Surrogate-model predictions

Mo (110) (Im-3m) with a FeAl6 (100) (Cmcm) overlayer | ML-r2SCAN+rVV10 | work of separation W_sep 4 J/m²
Ge2As2Te5 (0001) (P-3m1) with a VN (100) (Fm-3m) overlayer | ML-r2SCAN+rVV10 (remark: this method failed a lab check: work of separation) | work of separation W_sep 0.7 J/m²
BaI2 (001) (Pnma) with a ZnTiO3 (0001) (R-3) overlayer | ML-r2SCAN+rVV10 | work of separation W_sep 0.8 J/m²
KF (100) (Fm-3m) with a RbDyS2 (10-11) (R-3m) overlayer | ML-r2SCAN+rVV10 | work of separation W_sep 0.3 J/m²
I4/mcm CoSn2(110) on C2/m In2Si2O7(010) | ML-r2SCAN+rVV10 (remark: this method failed a lab check: work of separation) | work of separation W_sep 1.5 J/m²
RbAu (110) (Pm-3m) with a CoAl (111) (Pm-3m) overlayer | ML-r2SCAN+rVV10 (remark: this method failed a lab check: work of separation) | work of separation W_sep 1.7 J/m²
P4/mmm MnIr(101) on P63/mmc Os(0001) | ML-r2SCAN+rVV10 | work of separation W_sep 5.5 J/m²
I4/mmm Sr3Ti2O7(001) on I4/mmm Ca2ZnN2(001) | ML-r2SCAN+rVV10 | work of separation W_sep 0.8 J/m²
Zr (0001) deposited on Mo2C (111) (ζ-Fe2N structure) | ML-r2SCAN+rVV10 (remark: this method has passed no lab check, and failed one on pairs that react) | work of separation W_sep 4.3 J/m²
ZnSnO3 (11-20) (R3c) with a MgH2 (100) (P42/mnm) overlayer | ML-r2SCAN+rVV10 | work of separation W_sep 2.5 J/m²
TiAl3 (001) (I4/mmm) with a Nb3Te (100) (Pm-3n) overlayer | ML-r2SCAN+rVV10 | work of separation W_sep 3.4 J/m²
Ti3B4 (001) (Immm) with a CuSe2 (001) (Pnnm) overlayer | ML-r2SCAN+rVV10 | work of separation W_sep 3.3 J/m²